Sr4SbI5 (C2/m, no. 12) was studied in ML-r2SCAN+rVV10, where its electron effective mass equals 0.47 electron masses.
Within ML-HSE06, Si-Sc-O-N glass (cation ratio Si:Sc = 78:22, N/(N+O) = 0.11) (remark: a learned potential made the glass) is found to have an estimated gap with tail states of 4.80 eV.
Ti12H8CuN2O4 (P2_1/c, no. 14) was studied in ML-r2SCAN+rVV10, where its bulk modulus equals 178 GPa.
Within ML-DD-r2SCANH with spin-orbit coupling, Ag2BeSiSe3S (Cm, no. 8) is found to have an estimated band gap of 2.32 eV.
RhAl2AsTe2 (I-4m2, no. 119) was studied in ML-r2SCAN and r2SCAN+rVV10, where its electronic permittivity equals 11.3.
the Ta-Nb-W compound Ta7NbW4 (Pmn2_1, no. 31) was studied in ML-r2SCAN+rVV10, where its shear modulus equals 71 GPa.
Within ML-r²SCAN, the (100) surface of Ba10Ca7AlGa (P4/nmm) is found to have a surface energy of 0.39 J/m².
C11H17NO5 (P21) was studied in ML-r²SCAN, where its electron effective mass equals 9.1 electron masses.
Within ML-r²SCAN, hafnium tin oxide (Hf4SnO10) (P-1, no. 2) is found to have an electronic permittivity by r2SCAN of 4.44.
Within ML-HSE06 + spin-orbit coupling, In0.125Al0.875As/In0.625Ga0.375As on GaP(001) (remark: this method failed a lab check) is found to have an electron barrier from the first layer into the second of -0.25 eV.
tetragonal AlInP2(112) [zincblende (110)] on a tetragonal SrTiN2(001) substrate was studied in ML-r2SCAN+rVV10 with HSE06 band edges, where its valence offset (film less substrate) equals -0.48 eV.
a ZrNi2Si2 contact to ZnSe(001) was studied in ML-r2SCAN with HSE06 band edges (remark: this method failed a lab check), where its electron barrier equals 1.15 eV.
Si0.125Ge0.875/Si0.46875Ge0.53125 on Si0.0625Ge0.9375(001) was studied in ML-HSE06 + spin-orbit coupling (remark: this method failed a lab check), where its hole barrier from the first layer into the second equals 0.20 eV.
Within ML-r2SCAN+rVV10 with HSE06 band edges, cubic Sc2O3(110) on a cuprite Cu2O(110) substrate, lattice match 2 is found to have a valence offset (film less substrate) of -2.37 eV.
A vanadium-on-Ba antisite defect in barium vanadium oxide (Ba4V2O9) (P6_3/m, no. 176) was studied in ML-r2SCAN with HSE06 band edges (remark: further charges may be stable), where its transition level above valence band (+1/0) equals 3.25 eV.
Within ML-HSE06, ScV(AsO4)2 (C2/m, no. 12) is found to have an estimated band gap of 3.42 eV.